## Au3Cu2Zn (P-3m1)
ML-r²SCAN results
plasma frequency: 8.51 eV

## Rh6Ga3Mn2ScZr6 (C2/m)
ML-r²SCAN results
plasma frequency: 2.03 eV